These calculated values have been blurred a little, so none is exact.

Method: approximate r²SCAN+rVV10 with HSE06 band edges; property: barrier height for holes going from Cu$_{2}$CdGeSe$_{4}$ to Ba$_{3}$P$_{2}$O$_{8}$; structure: the Cu$_{2}$CdGeSe$_{4}$(103)/Ba$_{3}$P$_{2}$O$_{8}$(01$\bar{1}$5) interface; value: 3.27 eV.
As for B in place of Ga at the interface of InAs on GaSb(001) (1.33×10¹⁴ per cm²), the energy change on moving the impurity from the main interface site to the Ga site in the second atomic layer of GaSb with approximate HSE06 comes out at 0.00 eV.
Evaluating the barrier height for electrons going from SnSe$_{2}$ to Mo$_{0.75}$W$_{0.25}$S$_{2}$ for the 2D heterostructure Mo$_{0.75}$W$_{0.25}$S$_{2}$/SnSe$_{2}$ with approximate r²SCAN+rVV10 with HSE06 band edges gives about 0.7 eV.
The approximate HSE06 prediction for the barrier to long-range migration in three dimensions of K migration by the interstitial mechanism in In2O3 (Ia-3, bixbyite, charge +1) is about 1.65 eV.
The approximate HSE06 functional places the binding energy of the complex (energy released on pairing) for neutral pair from neutral constituents for a complex of a Ge dopant on a Si site and a Ge dopant on a Si site in β-Si$_{3}$N$_{4}$ at about -0.5 eV.
The (-/2-) CTL above the VBM that approximate r2SCAN assigns to a complex of an Al dopant on a Si site and a C dopant on a N site in beta-Si$_{3}$N$_{4}$ is 2.23 eV.
Note that the approximate r2SCAN work of adhesion W$_{ad}$ for rigid separation for a largely disordered CdNi gate electrode on ZrO$_{2}$, with 4.5 O/nm² at the interface (remark: a learned potential made the glass) is 2.47 J/m^2.
The approximate PBE0 number for the (+/-) CTL above the VBM of an O dopant on a N site in Al1 N1 is 5.4 eV.
With exchange and correlation described by approximate r2SCAN, the (2-/4-) CTL above the VBM for a complex of a vacant O site and a vacant O site in wurtzite BeO (remark: v_O–v_O(-4) may not be converged) is 8.62 eV.
